Estimates, from a fitted model

For each compound: ML-estimated highest optical mode frequency [cm-1]; ML-estimated volume modulus [GPa]; ML-estimated Knoop hardness [GPa]; ML-estimated mean atomic volume [Å³]; ML-estimated rigidity modulus [GPa]
CsSb3 (space group I4/mcm, No. 140) is 195 13 1.28 43 7.1
NbLi is 400 63 1.31 17.4 23
Y0.9Yb0.1NiO3 is 609 190 11.3 10.7 76
HoKO14Pd6Si3 is 974 110 8.2 12.7 43
SrDyAlO4 is 718 160 9.6 12.2 90
CsLiO4W is 960 22 2.53 19.2 12
F2 is 1108 4.0 0.52 15.2 3.5
AlGa3(LaO3)4 is 733 170 8.8 11.9 80
BaFe(OH)4·H2O is 3375 38 1.93 9.8 19
In0.6Rh1.4O3 is 663 220 10.9 11.4 68
Rb2NaSc0.9859Ni0.0141F6 is 504 42 2.14 16.0 26
I4PdRb2 is 196 10 0.62 45 5.2
Cs2Sn0.26Pb0.74I2Cl2 (space group I4/mmm, No. 139) is 197 12 0.54 43 6.2
Yb2Gd3Ag3SnGe5 is 243 76 3.10 21 39
AlCsH4 is 1809 9 1.22 19.8 5.6
Nd0.25NiLa1.75MnPb0.1O6 is 663 150 8.7 11.9 68
Rb6La2TlCdCl15 is 276 19 0.71 33 9
Mg2Ge0.7Sn0.3S4 is 438 52 3.22 21 27
O3SSr is 1037 57 2.98 14.3 28
AlNi2O6Sb (space group R3, No. 146) is 752 200 11.4 9.9 100
CCsFHgO3 is 1469 46 1.90 16.8 15
ErAlO3 is 729 210 12.8 10.1 120
La2YbCoO6 is 667 160 9.2 12.8 65
La0.92Pr0.08H0.92I2 (space group P6_3/mmc, No. 194) is 773 27 1.38 31 14
Zn0.58Cd0.42Se is 225 59 1.20 25 22
BrLaMg6O7 is 664 120 6.9 12.3 73
Cl21Cs7EuMn3 is 356 12 1.10 30 6.0
Ag3LiO6V2 is 811 90 4.59 12.2 34
Ag3Li2Mn3O16Sc2 is 844 78 4.55 12.1 31
Li2O3Se is 847 40 2.85 11.8 25
ordered Sr0.5Ca0.5Ga2O4 is 806 90 6.9 13.6 43
CaIr0.2Rh0.8O3 is 671 170 10.0 11.3 66